Machine-learning estimates, not calculations

* Al(001)/C-terminated WC(0001) (tungsten carbide type): surrogate r²SCAN+rVV10 (remark: this method has passed no lab check, and failed one on pairs that react) interfacial work of separation 5.7 J m-2
* Pnma ZrPtGe(100) on Fdd2 Au2O3(110): surrogate r²SCAN+rVV10 (remark: this method failed a lab check: work of separation) interfacial work of separation 6.4 J m-2
* I4/mmm ZrH2(101) on Fm-3m Pt(100): surrogate r²SCAN+rVV10 interfacial work of separation 4.4 J m-2
* cubic Au(110)/trigonal Mg3Sb2(10-11) stack: surrogate r²SCAN+rVV10 (remark: this method failed a lab check: work of separation) interfacial work of separation 1.6 J m-2
* hexagonal YCu5(0001)/tetragonal NbPd3(112) stack: surrogate r²SCAN+rVV10 interfacial work of separation 3.9 J m-2
* monoclinic MoTe2(001)/cubic YNi2(100) stack: surrogate r²SCAN+rVV10 interfacial work of separation 1.5 J m-2
* cubic AlAs(110)/orthorhombic InS(100) stack: surrogate r²SCAN+rVV10 interfacial work of separation 0.5 J m-2
* cubic Ca4Al6O13(100)/rhombohedral GeTe(11-20) stack: surrogate r²SCAN+rVV10 interfacial work of separation 0.5 J m-2
* cubic PaN(100)/monoclinic ScNbO4(010) stack: surrogate r²SCAN+rVV10 (remark: this method failed a lab check: work of separation) interfacial work of separation 2.1 J m-2
* cubic Ir3Ge7(100)/tetragonal WB(001) stack: surrogate r²SCAN+rVV10 interfacial work of separation 2.5 J m-2
* hexagonal Ti3Al(0001)/tetragonal Nb5Te4(100) stack: surrogate r²SCAN+rVV10 interfacial work of separation 1.6 J m-2
* tetragonal NbRu(101)/orthorhombic NiB(010) stack: surrogate r²SCAN+rVV10 interfacial work of separation 4 J m-2
* cubic VRh3(110)/orthorhombic FeAs2(010) stack: surrogate r²SCAN+rVV10 (remark: this method failed a lab check: work of separation) interfacial work of separation 3.7 J m-2
* Fm-3m Ag(100) on Fm-3m Au(100): surrogate r²SCAN+rVV10 interfacial work of separation 2.8 J m-2
* cubic LaSb(100)/tetragonal ScVO4(110) stack: surrogate r²SCAN+rVV10 (remark: this method failed a lab check: work of separation) interfacial work of separation 0.7 J m-2
* cubic PaAs(100)/rhombohedral Ba2NF(10-14) stack: surrogate r²SCAN+rVV10 (remark: this method failed a lab check: work of separation) interfacial work of separation 1.9 J m-2
* tetragonal Ta2Ni(110)/tetragonal Ta2B(001) stack: surrogate r²SCAN+rVV10 interfacial work of separation 5.3 J m-2
* hexagonal Be(0001)/tetragonal AgAlTe2(110) stack: surrogate r²SCAN+rVV10 (remark: this method failed a lab check: work of separation) interfacial work of separation 0.8 J m-2
* orthorhombic Ag2GeO3(001)/monoclinic TiS3(10-1) stack: surrogate r²SCAN+rVV10 interfacial work of separation 0.9 J m-2
* hexagonal ThIr5(11-21)/orthorhombic AlGaN2(010) [wurtzite (10-10)] stack: surrogate r²SCAN+rVV10 (remark: this method failed a lab check: work of separation) interfacial work of separation 3 J m-2
* rhombohedral Ti8C5(01-12)/cubic NdCd(100) stack: surrogate r²SCAN+rVV10 interfacial work of separation 2.2 J m-2
* rhombohedral Bi2Te2S(0001)/tetragonal La2O2Te(102) stack: surrogate r²SCAN+rVV10 interfacial work of separation 0.4 J m-2
* hexagonal Nb2GaC(0001)/hexagonal YCu5(11-21) stack: surrogate r²SCAN+rVV10 interfacial work of separation 3.7 J m-2
* V(110)/OsB2(210) (ruthenium diboride type): surrogate r²SCAN+rVV10 (remark: this method has passed no lab check, and failed one on pairs that react) interfacial work of separation 5.2 J m-2
* tetragonal Zr2Si(211)/orthorhombic Co2Si(101) stack: surrogate r²SCAN+rVV10 interfacial work of separation 4.6 J m-2
* cubic CoSi2(110)/cubic SrO(100) stack: surrogate r²SCAN+rVV10 (remark: this method failed a lab check: work of separation) interfacial work of separation 0.8 J m-2
* Sr(111)/Ta3N5(011) (pseudobrookite type): surrogate r²SCAN+rVV10 (remark: this method failed its lab check) interfacial work of separation 2.1 J m-2
* rhombohedral MgAl2Se4(0001)/orthorhombic BaCu2S2(101) stack: surrogate r²SCAN+rVV10 interfacial work of separation 0.2 J m-2
* hexagonal Tm(0001)/hexagonal Cr2AlC(0001) stack: surrogate r²SCAN+rVV10 interfacial work of separation 3.8 J m-2
* hexagonal ZrNi3(0001)/hexagonal MoSe2(0001) stack: surrogate r²SCAN+rVV10 (remark: this method failed a lab check: work of separation) interfacial work of separation 1.1 J m-2
* R-3m Sb2Te2Se(0001) on F-43m ZnS(111)B: surrogate r²SCAN+rVV10 interfacial work of separation 0.4 J m-2
* rhombohedral Al4C3(0001)/orthorhombic Au2O3(100) stack: surrogate r²SCAN+rVV10 interfacial work of separation 2.3 J m-2